## In2AsP(001)/Ti3AlC2 interface
ML-r2SCAN meta-GGA results
areal energy density of the interface: -0.97 J m⁻²

## LaPt5 on InGaAs2(001)
ML-r2SCAN meta-GGA results
areal energy density of the interface: 0.36 J m⁻²

## InGaP2(110)/Er2Pt interface
ML-r2SCAN meta-GGA results
areal energy density of the interface: -1.08 J m⁻²

## c-BN(110)/TaGe2 interface
ML-r2SCAN meta-GGA results
areal energy density of the interface: 3.79 J m⁻²

## GaN(0001)/Hf2Ga interface
ML-r2SCAN meta-GGA results
areal energy density of the interface: -1.80 J m⁻²

## Nb5Sb4 on β-Ga2O3(100)
ML-r2SCAN meta-GGA results
areal energy density of the interface: 0.75 J m⁻²

## CuTe on AlP(110)
ML-r2SCAN meta-GGA results
areal energy density of the interface: 0.79 J m⁻²

## c-BN(110)/MoIr3 interface
ML-r2SCAN meta-GGA results
areal energy density of the interface: 4.31 J m⁻²

## AlP(110)/Hf2Pd interface
ML-r2SCAN meta-GGA results
areal energy density of the interface: 0.50 J m⁻²

## In2AsP(001)/LaGa2 interface
ML-r2SCAN meta-GGA results
areal energy density of the interface: -0.34 J m⁻²

## 3C-SiC(110)/ZrIr3 interface
ML-r2SCAN meta-GGA results
areal energy density of the interface: 1.94 J m⁻²

## Ge(110)/CoSb interface
ML-r2SCAN meta-GGA results
areal energy density of the interface: 0.84 J m⁻²

## CdZnTe2(110)/Zn interface
ML-r2SCAN meta-GGA results
areal energy density of the interface: 0.60 J m⁻²

## ScSe on CdZnTe2(110)
ML-r2SCAN meta-GGA results
areal energy density of the interface: -0.07 J m⁻²

## InP(100)/RhAs interface
ML-r2SCAN meta-GGA results
areal energy density of the interface: 0.64 J m⁻²

## BeTe(001)/Ti3Pd5 interface
ML-r2SCAN meta-GGA results
areal energy density of the interface: 0.61 J m⁻²

## BP(110)/CoSi interface
ML-r2SCAN meta-GGA results
areal energy density of the interface: 2.30 J m⁻²

## AlGaN2(0001)/BeCu interface
ML-r2SCAN meta-GGA results
areal energy density of the interface: 0.11 J m⁻²

## 4H-SiC(000-1)/MgGa2 interface
ML-r2SCAN meta-GGA results
areal energy density of the interface: 1.38 J m⁻²

## InAlP2(001)/ErZn12 interface
ML-r2SCAN meta-GGA results
areal energy density of the interface: 0.44 J m⁻²

## 3C-SiC(100)/NbPd3 interface
ML-r2SCAN meta-GGA results
areal energy density of the interface: 1.23 J m⁻²

## MgGa2 on AlGaN2(10-10)
ML-r2SCAN meta-GGA results
areal energy density of the interface: 1.09 J m⁻²

## Cd2SeTe(001)/PdTe2 interface
ML-r2SCAN meta-GGA results
areal energy density of the interface: 0.61 J m⁻²

## Co2Si on AlN(0001)
ML-r2SCAN meta-GGA results
areal energy density of the interface: 2.56 J m⁻²